Estimated by a model fitted to DFT

ML-predicted r2SCAN+rVV10 run on Ti (0001) (P6₃/mmc)/Ti₄O₅ (100) (I4/m) stack finished: work of separation W_sep = 3.6 J/m²
ML-predicted r2SCAN+rVV10 run on R3m MoS2(0001) on F-43m InP(111)A finished: work of separation W_sep = 0.3 J/m²
ML-predicted r2SCAN+rVV10 run on P63/m LaBr3(10-10) on C2/c VS4(11-1) finished: work of separation W_sep = 0.3 J/m²
ML-predicted r2SCAN+rVV10 run on ScPt (110) (Pm-3m)/Ba₂MgWO₆ (110) (Fm-3m) stack (remark: this method failed a lab check: work of separation) finished: work of separation W_sep = 1.6 J/m²
ML-predicted r2SCAN+rVV10 run on ZnS (111)A (F-43m)/SrCl₂ (111) (Fm-3m) stack finished: work of separation W_sep = 0.2 J/m²
ML-predicted r2SCAN+rVV10 run on NbGa₃ (101) (I4/mmm)/TbN (100) (Fm-3m) stack (remark: this method failed a lab check: work of separation) finished: work of separation W_sep = 1.9 J/m²
ML-predicted r2SCAN+rVV10 run on TiRu (110) (Pm-3m)/Nb₆C₅ (11-1) (C2/m) stack finished: work of separation W_sep = 4 J/m²
ML-predicted r2SCAN+rVV10 run on P63/mmc Hf2S(0001) on P21/c Pd7Se2(001) finished: work of separation W_sep = 4.3 J/m²
ML-predicted r2SCAN+rVV10 run on CaMg₂Sb₂ (0001) (P-3m1)/AgBr (100) (Fm-3m) stack finished: work of separation W_sep = 0.9 J/m²
ML-predicted r2SCAN+rVV10 run on SrF₂ (110) (Fm-3m)/Cu₃NbSe₄ (110) (P-43m) stack finished: work of separation W_sep = 0.5 J/m²
ML-predicted r2SCAN+rVV10 run on YSi₂ (103) (I4₁/amd)/VB₂ (10-12) (P6/mmm) stack finished: work of separation W_sep = 3 J/m²
ML-predicted r2SCAN+rVV10 run on Fd-3m YIr2(100) on Pm-3m YbHg(100) finished: work of separation W_sep = 3.1 J/m²